Estimated by a model fitted to DFT

Q: What does surrogate r2SCAN+rVV10 give for I4/m Ta4N5 (001)/Pm-3m MgAg (110)?
A: The work of separation is 1.65 J/m².

Q: What does surrogate r2SCAN+rVV10 give for I4/mcm Ta2B (211)/P4/mmm BaNb4O6 (100)?
A: The work of separation is 3.34 J/m².

Q: What does surrogate r2SCAN+rVV10 give for Pm-3m ScAl3 (100)/R-3m CaCN2 (01-12) (remark: this method failed a lab check: work of separation)?
A: The work of separation is 0.6 J/m².

Task: estimate the surrogate r2SCAN+rVV10 result for P63/mmc Ti3Al(10-10) on Cmcm NiB(010).
Answer: work of separation 4.06 J/m²